ML-HSE06 predicts that Nd₂ZnPdO₆ in R3, #146 has a sub-gap reflectivity R of 0.165.

ML-HSE06 predicts that MgGaS(ScS₃) in Pnma, #62 has a sub-gap reflectivity R of 0.158.

ML-r2SCAN predicts that NdYB₂N₄ in P1, #1 has a sub-gap reflectivity R of 0.173.

ML-r2SCAN gives SrCeN₂ in R3̄m, #166 a sub-gap reflectivity R of 0.238.

ML-HSE06 predicts that Pb₂ZrPtO₆ in R3m, #160 has a sub-gap reflectivity R of 0.184.

ML-HSE06 predicts that YAgTeSe in P21 has a sub-gap reflectivity R of 0.237.

ML-r2SCAN and HSE06 gives MnRuF6 in R-3 a sub-gap reflectivity R of 0.0608.

ML-HSE06 gives potassium tellurate(IV) in P2₁, #4 a sub-gap reflectivity R of 0.0579.

ML-HSE06 predicts that RaV(AsO₄)₂ in C2/m, #12 has a sub-gap reflectivity R of 0.089.

ML-HSE06 predicts that MgZn₂Se₃ in Cc, #9 has a sub-gap reflectivity R of 0.156.

ML-HSE06 gives Cs₂NiCrS₄ in Fddd, #70 a sub-gap reflectivity R of 0.147.

ML-HSE06 gives Ba₃MgO₄ in P2₁2₁2₁, #19 a sub-gap reflectivity R of 0.094.

ML-HSE06 predicts that SnTaF6 in Fm-3m has a sub-gap reflectivity R of 0.0427.

ML-r2SCAN gives Mg2Ta2AlZn3GaO13 in P-3c1 a sub-gap reflectivity R of 0.114.

ML-HSE06 predicts that BaPbBiYO₆ in P2₁, #4 has a sub-gap reflectivity R of 0.141.

ML-HSE06 predicts that YCu(NbO₄)₂ in I4̄m2, #119 has a sub-gap reflectivity R of 0.165.